P-31m SrSb2O6(10-11) on P42/nmc ZrO2(101) by ML-r2SCAN+rVV10 with HSE06 band edges => VBO (film relative to the substrate) -0.61 eV
Mg3Sb2(0001) (P-3m1)/La4Ti3O12(10-14) (R-3) junction by ML-r2SCAN+rVV10 with HSE06 band edges => VBO (film relative to the substrate) 3.82 eV
Fm-3m PbTe(100) on P63/mmc MoSe2(0001), fit 2 by ML-r2SCAN+rVV10 with HSE06 band edges => VBO (film relative to the substrate) 0.52 eV
TlBiS2(0001) (R-3m)/Cu2O(111) (Pn-3m) junction by ML-r2SCAN+rVV10 with HSE06 band edges => VBO (film relative to the substrate) 0.26 eV
RbAu(110) (Pm-3m)/SrBi2O4(100) (C2/m) junction by ML-r2SCAN+rVV10 with HSE06 band edges => VBO (film relative to the substrate) 2.32 eV
Si2N2O(010) (Cmc21)/PbSe(100) (Fm-3m) junction by ML-r2SCAN+rVV10 with HSE06 band edges => VBO (film relative to the substrate) -2.01 eV
CsH(100) (Fm-3m)/YScO3(100) (Pnma) junction by ML-r2SCAN+rVV10 with HSE06 band edges => VBO (film relative to the substrate) 1.47 eV
BiCuS2(001) (Pnma)/BaSnO3(110) (Pm-3m) junction by ML-r2SCAN+rVV10 with HSE06 band edges => VBO (film relative to the substrate) 2.09 eV
P3121 BeF2(10-11) on Pnma MoO3(100) by ML-r2SCAN+rVV10 with HSE06 band edges => VBO (film relative to the substrate) -1.89 eV
InSb(111)A (F-43m)/Si(111) (Fd-3m) junction by ML-r2SCAN+rVV10 with HSE06 band edges => VBO (film relative to the substrate) 0.36 eV
KLaO2(0001) (R-3m)/ThS2(100) (Pnma) junction by ML-r2SCAN+rVV10 with HSE06 band edges => VBO (film relative to the substrate) 1.26 eV
PbF2(110) (Fm-3m)/InTaO4(110) (P2/c) junction by ML-r2SCAN+rVV10 with HSE06 band edges => VBO (film relative to the substrate) 0.14 eV
K2Te(110) (Fm-3m)/NaHoS2(10-14) (R-3m) junction by ML-r2SCAN+rVV10 with HSE06 band edges (remark: 4f levels left out) => VBO (film relative to the substrate) 0.68 eV
SnS2(0001) (P-3m1)/LaTaO4(100) (P21/c) junction by ML-r2SCAN+rVV10 with HSE06 band edges => VBO (film relative to the substrate) -0.45 eV
ZrO2(111) (Fm-3m)/ZnGa2O4(100) (Fd-3m) junction by ML-r2SCAN+rVV10 with HSE06 band edges => VBO (film relative to the substrate) 0.68 eV
BaSe(100) (Fm-3m)/ScN(100) (Fm-3m) junction by ML-r2SCAN+rVV10 with HSE06 band edges => VBO (film relative to the substrate) -0.96 eV
SrTiO3(100) (Pm-3m)/SrSiO3(11-1) (C2/c) junction by ML-r2SCAN+rVV10 with HSE06 band edges => VBO (film relative to the substrate) 1.37 eV
P21/m HfSe3(001) on R-3m CaCN2(01-12) by ML-r2SCAN+rVV10 with HSE06 band edges => VBO (film relative to the substrate) -0.09 eV
Ba3P2O8(0001) (R-3m)/TiO2(101) (P42/mnm) junction, coincidence cell 2 by ML-r2SCAN+rVV10 with HSE06 band edges => VBO (film relative to the substrate) 1.80 eV
PbClF(001) (P4/nmm)/SnF3(100) (Fm-3m) junction by ML-r2SCAN+rVV10 with HSE06 band edges => VBO (film relative to the substrate) -0.17 eV
Ba3TiS5(001) (I4/mcm)/Na2PtO2(001) (Immm) junction, coincidence cell 2 by ML-r2SCAN+rVV10 with HSE06 band edges => VBO (film relative to the substrate) 0.22 eV
ZnS(110) (F-43m)/LaFeO3(110) (Pnma) junction by ML-r2SCAN+rVV10 with HSE06 band edges => VBO (film relative to the substrate) 1.01 eV
CaO(100) (Fm-3m)/PbTe(100) (Fm-3m) junction by ML-r2SCAN+rVV10 with HSE06 band edges => VBO (film relative to the substrate) -1.53 eV
AlF3(01-12) (R-3c)/Al2O3(0001) (R-3c) junction by ML-r2SCAN+rVV10 with HSE06 band edges => VBO (film relative to the substrate) -4.22 eV
Cs2P3(001) (Fmmm)/CaCrO4(110) (I41/amd) junction by ML-r2SCAN+rVV10 with HSE06 band edges => VBO (film relative to the substrate) 3.12 eV
BaTe2(112) (I4/mcm)/CaSb2O6(10-11) (P-31m) junction by ML-r2SCAN+rVV10 with HSE06 band edges => VBO (film relative to the substrate) 3.85 eV
K2SO4(100) (Pnma)/BaAu2P4(001) (Fddd) junction by ML-r2SCAN+rVV10 with HSE06 band edges => VBO (film relative to the substrate) -3.03 eV
SrF2(111) (Fm-3m)/LiZnP(110) (F-43m) junction by ML-r2SCAN+rVV10 with HSE06 band edges => VBO (film relative to the substrate) -6.04 eV
KCl(100) (Fm-3m)/CdZnTe2(100) (P-4m2) [zincblende (110)] junction by ML-r2SCAN+rVV10 with HSE06 band edges => VBO (film relative to the substrate) -2.87 eV
SiC(110) (F-43m)/Ge(111) (Fd-3m) junction, coincidence cell 2 by ML-r2SCAN+rVV10 with HSE06 band edges => VBO (film relative to the substrate) -1.66 eV
MgBr2(0001) (P-3m1)/ZrO2(100) (P42/nmc) junction by ML-r2SCAN+rVV10 with HSE06 band edges => VBO (film relative to the substrate) -1.19 eV
Na2HgO2(110) (I4/mmm)/KAgO(110) (I4/mmm) junction by ML-r2SCAN+rVV10 with HSE06 band edges => VBO (film relative to the substrate) -0.67 eV